| Crystal | Symmetry | System | Functional | Remark | Result |
|---|---|---|---|---|---|
| Ca3AlN3 | Pnma | interstitial Ni, in the growth that favours it most | ML-r2SCAN with HSE06 band edges | further charges may be stable | formation energy with Fermi level in mid gap 2.46 eV |
| SnSrSi3O9 | No. 188 | antisite tin on the silicon sublattice (Sn_Si), in the growth that favours it most | ML-r2SCAN with HSE06 band edges | further charges may be stable | formation energy with Fermi level in mid gap 1.73 eV |
| BSe | No. 164 | interstitial hydrogen (H_i) | an ML model of the study of a defect (r2SCAN+rVV10, against HSE06's band edges) | further charges may be stable | defect's formation energy in mid-gap, under the growth that favours it 2.50 eV |
| CdAg2SiTeSe3 | No. 8 | interstitial carbon (C_i) | an ML model of the study of a defect (r2SCAN+rVV10, against HSE06's band edges) | further charges may be stable | defect's formation energy in mid-gap, under the growth that favours it 3.73 eV |
| RbCsTeO3 | No. 40 | oxygen-site vacancy (V_O), in the growth that favours it most | ML-r2SCAN+rVV10 with HSE06 band edges | further charges may be stable | formation energy with Fermi level in mid gap 0.90 eV |
| MnB2S4 | Fd-3m | Ca on Mn's site, in the growth that favours it most | ML-r2SCAN with HSE06 band edges | further charges may be stable | formation energy with Fermi level in mid gap 1.30 eV |
| MgTi2O10P2 | No. 14 | technetium-for-titanium substitution (Tc_Ti), in the growth that favours it most | ML-r2SCAN with HSE06 band edges | further charges may be stable | formation energy with Fermi level in mid gap 0.00 eV |
| Ga2O3 | No. 167 | interstitial fluorine (F_i) | an ML model of the study of a defect (r2SCAN, against HSE06's band edges) | further charges may be stable | defect's formation energy in mid-gap, under the growth that favours it 4.18 eV |
| BF3 | No. 63 | interstitial bromine (Br_i) | an ML model of the study of a defect (r2SCAN, against HSE06's band edges) | further charges may be stable | defect's formation energy in mid-gap, under the growth that favours it 3.02 eV |
| SnRhCl5 | No. 19 | gallium-for-tin substitution (Ga_Sn) | an ML model of the study of a defect (r2SCAN+rVV10, against HSE06's band edges) | further charges may be stable | defect's formation energy in mid-gap, under the growth that favours it 1.71 eV |
| SiSeS | No. 14 | iron-for-silicon substitution (Fe_Si), in the growth that favours it most | ML-r2SCAN+rVV10 with HSE06 band edges | further charges may be stable | formation energy with Fermi level in mid gap 0.82 eV |
| MgH7C2N11 | No. 15 | interstitial copper (Cu_i) | an ML model of the study of a defect (r2SCAN, against HSE06's band edges) | further charges may be stable | defect's formation energy in mid-gap, under the growth that favours it 2.23 eV |
| Y2CaO4 | No. 63 | nitrogen-for-oxygen substitution (N_O), in the growth that favours it most | ML-r2SCAN with HSE06 band edges | further charges may be stable | formation energy with Fermi level in mid gap 1.55 eV |
| BeSrO2 | No. 63 | antisite strontium on the beryllium sublattice (Sr_Be), in the growth that favours it most | ML-r2SCAN with HSE06 band edges | further charges may be stable | formation energy with Fermi level in mid gap 2.77 eV |
| BP | No. 216 | native boron interstitial (B_i), in the growth that favours it most | ML-r2SCAN with HSE06 band edges | further charges may be stable | formation energy with Fermi level in mid gap 6.36 eV |
| Pa3AsN4 | No. 123 | carbon-for-nitrogen substitution (C_N), in the growth that favours it most | ML-r2SCAN with HSE06 band edges | further charges may be stable | formation energy with Fermi level in mid gap 0.88 eV |
| SrSi7P10 | P1 | Sm on Sr's site, in the growth that favours it most | ML-r2SCAN with HSE06 band edges | further charges may be stable | formation energy with Fermi level in mid gap 0.78 eV |
| ZnB2O4 | P21/c | interstitial H, in the growth that favours it most | ML-r2SCAN with HSE06 band edges | further charges may be stable | formation energy with Fermi level in mid gap 1.35 eV |
| Bi4AgF13 | No. 82 | selenium-for-fluorine substitution (Se_F), in the growth that favours it most | ML-r2SCAN with HSE06 band edges | further charges may be stable | formation energy with Fermi level in mid gap 2.46 eV |
| CdAg2SiTe4 | No. 121 | bromine-for-tellurium substitution (Br_Te), in the growth that favours it most | ML-r2SCAN+rVV10 with HSE06 band edges | further charges may be stable | formation energy with Fermi level in mid gap 1.01 eV |
| ZnCd7Te8 | No. 216 | iron-for-zinc substitution (Fe_Zn) | an ML model of the study of a defect (r2SCAN+rVV10, against HSE06's band edges) | further charges may be stable | defect's formation energy in mid-gap, under the growth that favours it 0.36 eV |
| GeAs2Se4 | No. 166 | interstitial hydrogen (H_i) | an ML model of the study of a defect (r2SCAN+rVV10, against HSE06's band edges) | further charges may be stable | defect's formation energy in mid-gap, under the growth that favours it 1.26 eV |
| ZnMgTe2 | No. 122 | aluminum-for-zinc substitution (Al_Zn), in the growth that favours it most | ML-r2SCAN+rVV10 with HSE06 band edges | further charges may be stable | formation energy with Fermi level in mid gap 0.15 eV |
| Li2O | Pnma | N on O's site, in the growth that favours it most | ML-r2SCAN with HSE06 band edges | further charges may be stable | formation energy with Fermi level in mid gap 0.28 eV |
| Ca6SiO8 | No. 225 | calcium-site vacancy (V_Ca), in the growth that favours it most | ML-r2SCAN with HSE06 band edges | further charges may be stable | formation energy with Fermi level in mid gap 0.41 eV |
| Cu2HgSiTe2Se2 | C2 | interstitial Na | an ML model of the study of a defect (r2SCAN+rVV10, against HSE06's band edges) | further charges may be stable | defect's formation energy in mid-gap, under the growth that favours it 1.30 eV |
| Cu2AgAsS4 | No. 121 | interstitial lithium (Li_i) | an ML model of the study of a defect (r2SCAN, against HSE06's band edges) | further charges may be stable | defect's formation energy in mid-gap, under the growth that favours it 1.15 eV |
| MnLaFrSe3 | No. 63 | nitrogen-for-selenium substitution (N_Se), in the growth that favours it most | ML-r2SCAN+rVV10 with HSE06 band edges | further charges may be stable | formation energy with Fermi level in mid gap 1.96 eV |
| ZrAg2Se2S | No. 2 | interstitial hydrogen (H_i) | an ML model of the study of a defect (r2SCAN+rVV10, against HSE06's band edges) | further charges may be stable | defect's formation energy in mid-gap, under the growth that favours it 1.43 eV |
| Ta4BaS8 | No. 2 | fluorine-for-sulfur substitution (F_S), in the growth that favours it most | ML-r2SCAN+rVV10 with HSE06 band edges | further charges may be stable | formation energy with Fermi level in mid gap 0.87 eV |
| CdMg2Se3 | No. 9 | interstitial hydrogen (H_i), in the growth that favours it most | ML-r2SCAN+rVV10 with HSE06 band edges | further charges may be stable | formation energy with Fermi level in mid gap 1.83 eV |
| KCl | No. 225 | interstitial hydrogen (H_i) | an ML model of the study of a defect (r2SCAN+rVV10, against HSE06's band edges) | further charges may be stable | defect's formation energy in mid-gap, under the growth that favours it 2.38 eV |